Estimated by a model fitted to DFT

formula; theory; remark; result
Pt(111) on a Ta-ended TaN(0001) (tungsten carbide type) substrate; ML-predicted r²SCAN+rVV10; this method has passed no lab check, and failed one on pairs that react; interface separation energy 6.36 J m⁻²
P-3m1 Ta2C(10-10) on C2/m Ta2Te3(20-1); ML-predicted r²SCAN+rVV10; -; work of separation per unit area 1.77 J m⁻²
cubic Pt(100)/tetragonal MnIr(112) interface; ML-predicted r²SCAN+rVV10; -; work of separation per unit area 4.82 J m⁻²
Immm CsS(011) on I-42d ZnSnSb2(101); ML-predicted r²SCAN+rVV10; -; work of separation per unit area 0.41 J m⁻²
I4/mcm Ta2Si(101) on Fm-3m Ir(110); ML-predicted r²SCAN+rVV10; -; work of separation per unit area 6.1 J m⁻²
cubic Rh₂P(111)/trigonal Pr₂O₂S(0001) interface; ML-predicted r²SCAN+rVV10; this method failed a lab check: work of separation; work of separation per unit area 1.62 J m⁻²
cubic CdO(100)/cubic CaF₂(111) interface; ML-predicted r²SCAN+rVV10; -; work of separation per unit area 0.6 J m⁻²
P6222 NbSi2(10-10) on P6422 TaSi2(10-10); ML-predicted r²SCAN+rVV10; -; work of separation per unit area 4.62 J m⁻²
Pmmn Ag3Sn(100) on Im-3m W(111); ML-predicted r²SCAN+rVV10; -; work of separation per unit area 3.04 J m⁻²
P42/n Hf3Ge(100) on Pnma Ba3GeO(010); ML-predicted r²SCAN+rVV10; this method failed a lab check: work of separation; work of separation per unit area 1.5 J m⁻²
cubic CsAu(110)/orthorhombic BaSiO₃(001) interface; ML-predicted r²SCAN+rVV10; -; work of separation per unit area 0.45 J m⁻²
R3m GeTe(11-20) on F-43m NbRuSb(110); ML-predicted r²SCAN+rVV10; -; work of separation per unit area 2.1 J m⁻²
cubic CsPbCl₃(110)/monoclinic Ga₂O₃(100) interface; ML-predicted r²SCAN+rVV10; -; work of separation per unit area 0.3 J m⁻²
hexagonal Mg(101̄0)/orthorhombic FeSi₂(110) interface; ML-predicted r²SCAN+rVV10; this method failed a lab check: work of separation; work of separation per unit area 2.02 J m⁻²
cubic ScPt₃(100)/cubic ThTe(111) interface; ML-predicted r²SCAN+rVV10; -; work of separation per unit area 3.95 J m⁻²
Pbca ZnAs(001) on C2/c SrGeO3(11-1); ML-predicted r²SCAN+rVV10; -; work of separation per unit area 0.61 J m⁻²
hexagonal PtSb(101̄1)/tetragonal CoPt(100) interface; ML-predicted r²SCAN+rVV10; -; work of separation per unit area 2.92 J m⁻²
Ga(010) on a rutile-type OsO₂(101) substrate; ML-predicted r²SCAN+rVV10; this method has passed no lab check, and failed one on pairs that react; interface separation energy 2.19 J m⁻²
Fddd Ag2SeO4(001) on 6H SiC(0001)B; ML-predicted r²SCAN+rVV10; -; work of separation per unit area 3.66 J m⁻²
orthorhombic W₂C(111)/cubic ErMg(100) interface; ML-predicted r²SCAN+rVV10; -; work of separation per unit area 3.79 J m⁻²
P63/mmc Zr(10-10) on P41212 Ti5Si4(001); ML-predicted r²SCAN+rVV10; -; work of separation per unit area 3.75 J m⁻²
Im-3m Na(110) on R-3m SrCN2(11-20); ML-predicted r²SCAN+rVV10; this method failed a lab check: work of separation; work of separation per unit area 0.47 J m⁻²
orthorhombic Pd₂B(010)/cubic InTe(110) interface; ML-predicted r²SCAN+rVV10; -; work of separation per unit area 1.52 J m⁻²
cubic KCl(110)/monoclinic InTaO₄(110) interface; ML-predicted r²SCAN+rVV10; -; work of separation per unit area 0.55 J m⁻²
hexagonal Zr₂InN(0001)/hexagonal TaB₂(101̄1) interface; ML-predicted r²SCAN+rVV10; -; work of separation per unit area 4.48 J m⁻²
I41/amd WB(001) on F-43m InSb(100); ML-predicted r²SCAN+rVV10; this method failed a lab check: work of separation; work of separation per unit area 1.57 J m⁻²
Im-3m Cr(100) on Im-3m Nb(110); ML-predicted r²SCAN+rVV10; -; work of separation per unit area 3.36 J m⁻²
hexagonal Ru(0001)/tetragonal Nb₅Se₄(110) interface; ML-predicted r²SCAN+rVV10; -; work of separation per unit area 2.61 J m⁻²
P-4m2 Si3Ge(110) [diamond structure (100)] on Fm-3m Li2Te(111); ML-predicted r²SCAN+rVV10; -; work of separation per unit area 0.64 J m⁻²
tetragonal TaNi₂(001)/hexagonal MgB₂(0001) interface; ML-predicted r²SCAN+rVV10; -; work of separation per unit area 5.28 J m⁻²
trigonal Pr₂O₂S(0001)/hexagonal Al₅C₃N(0001) interface; ML-predicted r²SCAN+rVV10; -; work of separation per unit area 0.78 J m⁻²
hexagonal Ti₂AlC(0001)/cubic AlSb(111)B interface; ML-predicted r²SCAN+rVV10; this method failed a lab check: work of separation; work of separation per unit area 3.28 J m⁻²